Learned estimates of DFT results for possibly hypothetical materials (not first-principles results).

Calculations on a (001) slab of AgGa2AsTe2 (I-4m2) (from the bulk band edges) with ML-HSE06 hybrid DFT yield an ionization energy of 4.55 eV.
With ML-r2SCAN meta-GGA, we obtain for a (112) slab of MgGa2SiN4 (I-42m) (from the bulk band edges) an ionization energy of 6.08 eV.
With ML-HSE06 hybrid DFT, we obtain for a (100) slab of PrEuTiO4 (Pca21) (from the bulk band edges) (remark: 4f levels left out) an ionization energy of 2.94 eV.
Calculations on a (110) slab of HgCrF5 (P212121) (from the bulk band edges) with ML-HSE06 hybrid DFT yield an ionization energy of 9.08 eV.
With ML-HSE06 hybrid DFT, we obtain for a (11-1) slab of B12H12Cl4Cu2N6 (C2/c) (from the bulk band edges) an ionization energy of 6.06 eV.
With ML-r²SCAN+rVV10, we obtain for the (001) surface of Ca2AuGaSe4 (I-42m) (from the bulk band edges) an ionization energy of 6.00 eV.
Calculations on a (10-14) slab of FrAgF6 (R-3m) (from the bulk band edges) with ML-HSE06 hybrid DFT yield an ionization energy of 10.33 eV.
With ML-HSE06 hybrid DFT, we obtain for a (010) slab of SnSiO3 (P21/c) (from the bulk band edges) an ionization energy of 6.11 eV.